At the ML-r2SCAN level, La6CoGe2S14 in P3 shows a hole mass of 5.5 m_e.
According to ML-r²SCAN+U, ScTi2Cr2W2O12 in P-1 has a hole mass of 6.1 m_e.